The numbers that follow are not calculations or measurements: all are machine-learned estimates of what the specified method would give. Some random noise has been added.

Based on ML-estimated DFT-HSE06, the pairing energy (energy cost of separating the pair) for neutral defects for As on Si's site next to Se on Si's site in zinc-blende SiGe (F-43m, an ordered alloy) is estimated at 0.48 eV.
Modelling the Fe-As pair (Fe_{Si}–As_{Si}) in Si with ML-estimated DFT-HSE06, one finds that the pairing energy (> 0 is attractive) for neutral pair from neutral constituents is 2.0 eV.
For reference, the ML-estimated DFT-HSE06 binding energy for neutral pair from neutral constituents (positive if bound) for a vacancy of Si next to La on Ge's site in zinc-blende SiGe (F-43m, an ordered alloy) is about 3.1 eV.
For reference, the ML-estimated DFT-HSE06 Eb (neutral pair from neutral constituents, positive = bound) for B on Ge's site next to interstitial W in diamond-cubic Ge (Fd-3m) is 1.3 eV.
For the interstitial binding energy (relative to the existing neutral cluster and a distant neutral interstitial, positive if bound) for an extra sulfur atom between lattice sites held at a cluster of three Sb substituted next to a vacancy in diamond-cubic Ge (Fd-3m), the ML-estimated DFT-HSE06 value is about 1.22 eV.
When the H_Ge-Au_Ge complex in Ge is treated with ML-estimated DFT-HSE06, the binding energy (> 0 is attractive) for neutral pair from neutral constituents is 1.36 eV.
